Estimates, from a fitted model

For each compound: ML-estimated elastic constant C12 [GPa]; ML-estimated formation enthalpy [eV per atom]; ML-estimated bulk modulus [GPa]; ML-estimated Young's modulus E [GPa]
YbAl$_{5.88}$Cu$_{6.12}$: 54 -0.32 117 170
Sn$_8$Fe$_4$Eu: 32.6 -0.17 82 120
Ge$_2$I$_2$O$_3$: 13.9 -1.28 20.5 31
W$_{0.2}$Fe$_{0.8}$: 129 0.04 202 260
Si$_{0.06}$Al$_{0.94}$: 56 -0.06 79 90
Cr2O: 119 -1.09 190 230
K$_2$Ca$_2$CF$_7$: 26.8 -3.27 42.4 45
BaCsF$_3$: 23.2 -3.64 36.6 42